Estimated by a model fitted to DFT

surrogate DFT-HSE06 run on beta-Ga2O3, Fe in an interstitial position adjacent to an Al dopant on a Ga site (remark: shallow levels aren't counted) finished: (1+/2+) charge transition level above the VBM = 2.08 eV
estimated DFT-HSE06 run on alpha-Al2O3 in R-3c, C dopant on an Al site adjacent to a Be dopant on an Al site (remark: shallow levels aren't counted) finished: (5-/4-) charge transition level above the VBM = 7.71 eV
ML-estimated DFT-HSE06 run on rhombohedral LaAlO3, Na in an interstitial position adjacent to Fe in an interstitial position (remark: shallow levels aren't counted) finished: (2+/3+) charge transition level above the VBM = 2.11 eV
ML-DFT-HSE06 run on c-Si, interstitial Si adjacent to Mn in an interstitial position (remark: shallow levels aren't counted) finished: (0/1+) charge transition level above the VBM = 0.91 eV
estimated DFT-HSE06 run on wurtzite AlN in P63mc, Mo on Al's site next to S on N's site (remark: shallow levels aren't counted) finished: (2-/1-) charge transition level above the VBM = 5.43 eV
ML-predicted DFT-HSE06 run on α-quartz SiO2 in P3221, Br on O's site next to Sr on Si's site (remark: shallow levels aren't counted) finished: (1+/2+) charge transition level above the VBM = 0.36 eV
ML-estimated DFT-HSE06 run on monoclinic HfO2, S dopant on an O site adjacent to a P dopant on a Hf site (remark: shallow levels aren't counted) finished: (5+/7+) charge transition level above the VBM = 0.58 eV
ML-predicted DFT-HSE06 run on argutite (GeO2), Fe in an interstitial position adjacent to a Sb dopant on a Ge site (remark: shallow levels aren't counted) finished: (1+/2+) charge transition level above the VBM = 2.9 eV
ML-predicted DFT-HSE06 run on cubic GaAs, Cu in an interstitial position adjacent to Be in an interstitial position (remark: shallow levels aren't counted) finished: (1+/3+) charge transition level above the VBM = 0.45 eV
surrogate DFT-HSE06 run on wurtzite ZnO in P6_3mc, C dopant on an O site adjacent to an As dopant on an O site (remark: shallow levels aren't counted) finished: (2+/3+) charge transition level above the VBM = 0.85 eV
ML-estimated DFT-HSE06 run on wurtzite GaN in P63mc, As on N's site next to interstitial F (remark: shallow levels aren't counted) finished: (1-/1+) charge transition level above the VBM = 1.25 eV
ML-estimated DFT-HSE06 run on bixbyite In2O3 in Ia-3, F in an interstitial position adjacent to a Ta dopant on an In site (remark: shallow levels aren't counted) finished: (1+/2+) charge transition level above the VBM = 0.31 eV